BeAg2SiSe4 in #82 was studied in ML-r2SCAN, where its electron effective mass m* equals 0.188 m_e.

Within ML-r2SCAN, over all directions, CrNdSe3 in #62 is found to have an electron effective mass m* of 0.53 m_e.

Within ML-r2SCAN, PbCaRb2O4 in #10 is found to have an electron effective mass m* of 0.43 m_e.

Lu2SrO4 in #227 was studied in ML-r2SCAN, where its electron effective mass m* equals 0.42 m_e.

Within ML-r2SCAN+U+rVV10, Mn2KRb2Cl7 in #36 is found to have an electron effective mass m* of 2.57 m_e.

Within ML-r2SCAN, MoRbSbO6 in #46 is found to have an electron effective mass m* of 3.2 m_e.

LiCrB2O4(OH)2 in C2/c was studied in ML-r2SCAN+U, where its electron effective mass m* equals 6.5 m_e.

Within ML-r2SCAN, BiKF4 in #144 is found to have an electron effective mass m* of 1.67 m_e.

Within ML-r2SCAN, HfAgYS4 in #11 is found to have an electron effective mass m* of 0.79 m_e.

Within ML-r2SCAN+rVV10, NpCuCsTe3 in #164 is found to have an electron effective mass m* of 4.0 m_e.

FrCaInP2 in Pm was studied in ML-r2SCAN+rVV10, where its electron effective mass m* equals 0.208 m_e.

Al2ZnP2S in #10 was studied in ML-r2SCAN, where its electron effective mass m* equals 0.42 m_e.

MnAlF5 in C2/c was studied in ML-r2SCAN+U, where its electron effective mass m* equals 0.58 m_e.

Within ML-r2SCAN+rVV10, ScBi2Rb3Te6 in #24 is found to have an electron effective mass m* of 0.63 m_e.

NiZnCa6O8 in #5 was studied in ML-r2SCAN+U, where its electron effective mass m* equals 2.8 m_e.

Within ML-r2SCAN+rVV10, Na2CdZr(C2O4)4·8H2O in #82 is found to have an electron effective mass m* of 11.7 m_e.

C11H10N2O5 in #2 was studied in ML-r2SCAN+rVV10, where its electron effective mass m* equals 7.5 m_e.

Within ML-r2SCAN+rVV10, O4H5N9Mn in #14 is found to have an electron effective mass m* of 10.5 m_e.

Within ML-r2SCAN+U+rVV10, WRb2Br4F2 in #12 is found to have an electron effective mass m* of 20.5 m_e.

Within ML-r2SCAN, PuLuBaO6 in #12 is found to have an electron effective mass m* of 12.7 m_e.

HfAg2As2O6 in #12 was studied in ML-r2SCAN, where its electron effective mass m* equals 0.63 m_e.

CrBeLa3Se7 in #173 was studied in ML-r2SCAN, where its electron effective mass m* equals 3.8 m_e.

Within ML-r2SCAN, MgBaS2 in #122 is found to have an electron effective mass m* of 0.58 m_e.

Within ML-r2SCAN+rVV10, K2Ag2ZrTe4 in Fmm2 is found to have an electron effective mass m* of 0.87 m_e.

Within ML-r2SCAN+U, Cr2Si2MoO13 in P-31c is found to have an electron effective mass m* of 6.3 m_e.

Mg2Na3Cl7 in #139 was studied in ML-r2SCAN+rVV10, where its electron effective mass m* equals 0.42 m_e.

Within ML-r2SCAN+rVV10, SrRa2Cl6 in #71 is found to have an electron effective mass m* of 0.48 m_e.

Lu3HoCs4C2O12 in #2 was studied in ML-r2SCAN, where its electron effective mass m* equals 0.67 m_e.

TaFeRaO6 in #1 was studied in ML-r2SCAN+U, where its electron effective mass m* equals 6.8 m_e.

Within ML-r2SCAN+rVV10, B4H10 in #14 is found to have an electron effective mass m* of 1.77 m_e.

Within ML-r2SCAN, Sn3K4S8 in #15 is found to have an electron effective mass m* of 0.47 m_e.

MoZrLi2Rb2O6 in #202 was studied in ML-r2SCAN, where its electron effective mass m* equals 1.72 m_e.